Machine-learning estimates for known or invented materials.

When NaCl-type KI (100) on tetragonal Ga2AsP (100) [zincblende (110)], lattice match 2 is calculated with ML-r2SCAN+rVV10 with HSE06 band edges, the valence band step from the substrate to the film is -1.4 eV. We ran ML-r2SCAN on the amorphous Al2O3–Bi3Co interface, with 7 interfacial O atoms per nm² (remark: a learned potential made the glass; this method failed a lab check) and found that its Φ_m,eff is 5.1 eV.